Within ML-HSE, Fr₃AsTeSeS₂ (P2₁/c) is found to have an estimated band gap of 2.58 eV.
actinium oxybromide (P4/nmm) was studied in ML-r²SCAN, where its mean electron effective mass equals 0.47 electron masses.